Output of a DFT surrogate (not calculations):

[ML-r²SCAN+rVV10 with HSE06 band edges] 1L-SnS₂ in contact with Pd(110) (remark: this method failed a lab check): barrier height ΦBn = 0.39 eV
[ML-r²SCAN+rVV10 with HSE06 band edges] 1L-MoSi₂N₄ in contact with Pb(100) (remark: this method failed a lab check): barrier height ΦBn = 0.20 eV
[ML-r²SCAN+rVV10 with HSE06 band edges] 1L-GeSe in contact with RhTe₂ (remark: this method failed a lab check): barrier height ΦBn = 1.54 eV
[ML-r²SCAN+rVV10 with HSE06 band edges] monolayer ZrS2 on Ta(111) (remark: this method failed a lab check): barrier height ΦBn = 0.61 eV
[ML-r²SCAN+rVV10 with HSE06 band edges] 1L-ZrSe₂ in contact with Ti(0001) (remark: this method failed a lab check): barrier height ΦBn = 0.43 eV
[ML-r²SCAN+rVV10 with HSE06 band edges] 1L-GaS in contact with MoSi₂(110) (remark: this method failed a lab check): barrier height ΦBn = 0.54 eV
[ML-r²SCAN+rVV10 with HSE06 band edges] 1L-BiOI in contact with Sb(01-12) (remark: this method failed a lab check): barrier height ΦBn = -0.31 eV
[ML-r²SCAN+rVV10 with HSE06 band edges] 1L-MoSSe (Se side down) in contact with In(101) (remark: this method failed a lab check): barrier height ΦBn = 0.55 eV
[ML-r²SCAN+rVV10 with HSE06 band edges] monolayer WSe2 on Ag(110) (remark: this method failed a lab check): barrier height ΦBn = 0.49 eV
[ML-r²SCAN+rVV10 with HSE06 band edges] 1L-WSSe (S side down) in contact with Zn(0001) (remark: this method failed a lab check): barrier height ΦBn = 0.37 eV
[ML-r²SCAN+rVV10 with HSE06 band edges] 1L-PdSe₂ in contact with In(101) (remark: this method failed a lab check): barrier height ΦBn = 0.61 eV
[ML-r²SCAN+rVV10 with HSE06 band edges] monolayer PdSe2 on Pt(111) (remark: this method failed a lab check): barrier height ΦBn = 1.05 eV
[ML-r²SCAN+rVV10 with HSE06 band edges] 1L-BiOBr in contact with Pd(111) (remark: this method failed a lab check): barrier height ΦBn = -0.18 eV
[ML-r²SCAN+rVV10 with HSE06 band edges] 1L-MoSSe (S side down) in contact with ZrC(100) (remark: this method failed a lab check): barrier height ΦBn = 0.13 eV
[ML-r²SCAN+rVV10 with HSE06 band edges] 1L-GaTe in contact with IrTe₂ (remark: this method failed a lab check): barrier height ΦBn = 1.06 eV
[ML-r²SCAN+rVV10 with HSE06 band edges] 1L-PtS₂ in contact with Ta(111) (remark: this method failed a lab check): barrier height ΦBn = 2.06 eV
[ML-r²SCAN+rVV10 with HSE06 band edges] monolayer α-In2Se3 (tetrahedral In down) on RuO2(110) (remark: this method failed a lab check): barrier height ΦBn = 0.96 eV
[ML-r²SCAN+rVV10 with HSE06 band edges] 1L-h-BN in contact with Cu₃Au(111) (remark: this method failed a lab check): barrier height ΦBn = 3.27 eV
[ML-r²SCAN+rVV10 with HSE06 band edges] monolayer WSi2N4 on Zn(0001) (remark: this method failed a lab check): barrier height ΦBn = 0.96 eV
[ML-r²SCAN+rVV10 with HSE06 band edges] 1L-InSe in contact with Fe(110) (remark: this method failed a lab check): barrier height ΦBn = 0.65 eV
[ML-r²SCAN+rVV10 with HSE06 band edges] 1L-BiOBr in contact with Ru(0001) (remark: this method failed a lab check): barrier height ΦBn = -0.49 eV
[ML-r²SCAN+rVV10 with HSE06 band edges] 1L-GeSe in contact with Hf(10-10) (remark: this method failed a lab check): barrier height ΦBn = 1.05 eV
[ML-r²SCAN+rVV10 with HSE06 band edges] 1L-WSSe (Se side down) in contact with Ru(0001) (remark: this method failed a lab check): barrier height ΦBn = 0.98 eV
[ML-r²SCAN+rVV10 with HSE06 band edges] monolayer SnO on Rh(111) (remark: this method failed a lab check): barrier height ΦBn = 1.81 eV